arsenene monolayer/ZrN (100) interface / ML-r2SCAN+rVV10 with HSE06 band edges (remark: this method failed a lab check) / n-SBH: 0.31 eV
glassy Y19.9Al9Nb6La2.6O62.4 / ML-r2SCAN+rVV10 (remark: a learned potential made the glass) / E: 112 GPa
ZrNCl monolayer/TaSe2 interface / ML-r2SCAN+rVV10 with HSE06 band edges (remark: this method failed a lab check) / n-SBH: 0.99 eV
CoSnF4 (C2) / ML-r2SCAN+U / effective mass of electrons: 1.47 m0
Hf12Zn2Co2Sb5Au2 (P-62m) / ML-r²SCAN / shear modulus of elasticity: 66 GPa
LaRhPt2 (No. 63), (1 1 2) facet / an ML model of the study of adsorption in HSE06+D4 (starting from r2SCAN's structures) / HSE06-D4 adsorption energy of CO: -2.59 eV
Sc4As2S3 (Cm), (310) surface / ML-r2SCAN+rVV10 / specific surface energy: 0.77 J m⁻²
CdSb2 (No. 98), interstitial H (H_{i}) / an ML model of the study of a defect (r2SCAN+rVV10, against HSE06's band edges) (remark: further charges may be stable) / defect formation energy at mid-gap under the most favorable growth conditions: 1.13 eV
TiAl3 on Si (111), with Ga segregation / ML-r2SCAN with HSE06 band edges (remark: this method failed a lab check) / n-SBH: 0.54 eV
Hf2RhIrAs2 (No. 6), As-site Ge (Ge_{As}) / ML-r2SCAN with HSE06 band edges (remark: further charges may be stable) / acceptor ionization energy (0/-1): 0.00 eV
Nb2CoTe3S3 (No. 164) / ML-r2SCAN+rVV10 / formation energy: -0.69 eV atom⁻¹
Ba4YHoS6 (No. 64) / ML-r2SCAN+rVV10 / bulk modulus B: 58 GPa
K3LuSb2 (No. 164), (01-12) facet / ML-r²SCAN / specific surface energy: 0.27 J m⁻²
α-FeSi2 on ZnO (0001) / ML-r2SCAN with HSE06 band edges (remark: this method failed a lab check) / n-SBH: -0.61 eV
LuAl3 (No. 221) / ML-r²SCAN / formation energy: -0.45 eV atom⁻¹
YGa6NiSn (I4mm) / ML-r²SCAN / formation energy: -0.30 eV atom⁻¹
Ni3B on GaP (110) / ML-r²SCAN / specific interface energy γi: 0.84 J m⁻²
RbLuNbBO6 (No. 12) / ML-r²SCAN / electronic contribution to the dielectric constant from r2SCAN: 3.41
a-Al0.7Mg0.3O1.35/MoS2 monolayer interface / ML-r2SCAN with hybrid band edges (remark: a learned potential made the glass; this method failed a lab check) / conduction band offset (CBO, Al0.7Mg0.3O1.35 relative to MoS2): 2.66 eV
film of AlSb (110) on Rb2O (111) / ML-r2SCAN+rVV10 (remark: this method failed a lab check) / ideal work of separation: 0.34 J m⁻²
ThGeO4 (I41/a) / ML-G0W0 with spin-orbit coupling / estimated band gap Eg: 6.77 eV
AgAl3P2Te2 (No. 115) / ML-r2SCANh (remark: without LO-TO splitting) / ω_max(Γ): 442 1/cm
In0.25Al0.75As0.3125P0.6875/CdSe heterostructure on a (001) Al0.6875Ga0.3125As substrate / ML-HSE06 with spin–orbit coupling (remark: this method failed a lab check) / valence band discontinuity ΔEv (positive if higher in In0.25Al0.75As0.3125P0.6875): 0.02 eV
Sr0.5Ba0.5HfO3/PbTiO3 heterostructure on a (001) BiAl0.75Ga0.25O3 substrate / an ML model of a dielectric-dependent hybrid with spin–orbit coupling (remark: this method failed a lab check) / valence band discontinuity ΔEv (positive if higher in Ba0.5Sr0.5HfO3): -1.50 eV
Cr3Zr gate on a-HfO2 / ML-r²SCAN (remark: a learned potential made the glass) / work per unit area to separate the interface without relaxation: 3.32 J m⁻²
W4GaB2 (No. 63) / ML-r²SCAN / intrinsic resistivity at 300 K: 39.6 μΩ·cm
Rb3VO3S (P21/m) / ML-HSE06 / electronic part of the relative permittivity (εel): 2.83
PdMgZrAl (No. 216), (1 1 1) facet / ML-r²SCAN / specific surface energy: 1.31 J m⁻²
ZnNiGeO4 (No. 91) / ML-r2SCAN+U (remark: without LO-TO splitting) / ω_max(Γ): 721 1/cm
SrInAlSe4 (P4/nbm), (110) surface / ML-r2SCAN+rVV10 / IP: 4.52 eV
Ba2MgPt3Ga4 (No. 115) / ML-HSE06 / estimated band gap Eg: 0.00 eV
CdTa4O11 (P6322), Cd migration by the vacancy mechanism, charge: 2, path: the easiest / ML-r2SCAN on a learned potential's paths / migration barrier: 1.58 eV